# Learned estimates of DFT results (not simulated directly)

Calculations on the iron–germanium anti-site defect pair in Fe₄Ge₂La in P4₂/mnm, tetragonal (charge: 0) with ML-DFT-r2SCAN yield an energy to exchange two nearby atoms of 1.29 eV.
Calculations on a Se₄TaZr(1 0 0) slab in C2/m, monoclinic with ML-vdW-DF-cx yield a surface energy of 0.19 J/m2.